Properties predicted by machine learning (not simulated directly).

We ran ML-RPBE on TaRe$_2$Cu$_4$(112) (space group Immm) and found that its adsorption energy of H by RPBE is -0.57 eV.
We ran ML-r2SCAN+rVV10 on Pt$_2$RhO$_6$ (space group P$\bar{3}$1m) and found that its plasma frequency is 1.82 eV.